Q: What does ML-r2SCAN+rVV10 give for the AgLaTeS (01-15) surface (R-3m, rhombohedral) (from the bulk band edges)?
A: The ionization potential is 5.12 eV.

Q: What does ML-r2SCAN+rVV10 give for bilayer ThTe2I2 (remark: this method failed a lab check)?
A: The work of separation is 0.214 J/m².

Q: What does ML-HSE06 + SOC give for the GaSb/ZnMgSe (Zn content 37.5%) heterojunction, coherently strained to (001)-oriented ZnTe (remark: this method failed a lab check)?
A: The hole barrier from the first layer into the second is 1.94 eV.

Task: estimate the ML-r2SCAN+rVV10 result for La8Ge3PTe4 (R-3m, rhombohedral).
Answer: shear modulus 36.0 GPa

Task: estimate the ML-r2SCAN result for a neutral C vacancy (V_C) in ordered Hf0.2Zr0.8C (I4/mmm, tetragonal) (in the carbon-rich limit).
Answer: formation energy 0.83 eV

Task: estimate the ML-r2SCAN+rVV10 result for AgHgBiS3 (Pbcn).
Answer: shear modulus 15.1 GPa

Q: What does ML-r2SCAN+U give for the Cu_Fe–Fe_Cu double antisite in CuFe3P4O16 (Pm, monoclinic) (charge: 0)?
A: The energy to exchange two nearby atoms is 0.20 eV.

Task: estimate the ML-r2SCAN result for Sr3B3Zn2RuO12 (Cm, monoclinic).
Answer: predicted band gap 1.12 eV

Q: What does ML-r2SCAN give for the Al3ScC3 (0001) surface (P6_3/mmc, hexagonal)?
A: The surface energy is 2.15 J/m².

Q: What does ML-r2SCAN give for the (110) surface of TiV2WSb4O20 (P2)?
A: The surface energy is 0.86 J/m².

Q: What does ML-r2SCAN+rVV10 give for melt-quenched amorphous Si12.6B10.7Ca9.9Al6.3O60.6 (remark: a learned potential made the glass)?
A: The density is 2.54 g/cm³.

Q: What does ML-r2SCAN give for the (210) surface of WPt9Al2 (P4/mmm)?
A: The surface energy is 2.06 J/m².

Q: What does ML-r2SCAN give for Zn11Se2S9 (I-4, tetragonal)?
A: The electronic permittivity is 5.61.

Q: What does ML-r2SCAN+rVV10 with HSE06 band edges give for P63/mmc BN(0001) on P42/mnm SnO2(101)?
A: The valence offset (film less substrate) is 1.78 eV.

Task: estimate the ML-r2SCAN result for PdPt3In4O14 (C2/m).
Answer: bulk modulus 207 GPa

Q: What does ML-r2SCAN give for CuRbCs2F6 (F-43m, cubic)?
A: The mean electron effective mass is 12.8 electron masses.